According to ML-PBEsol, Y₂NiB₄Ir₂ (#38) has a bulk modulus of 203 GPa.
At the ML-r2SCAN+U level, Y3Ga3O8 (P21) shows a bulk modulus of 122 GPa.
According to ML-r2SCAN, AuIrS4 (P2/m) has a bulk modulus of 64 GPa.
According to ML-r2SCAN, Bi3FeSe2 (Immm) has a bulk modulus of 46.2 GPa.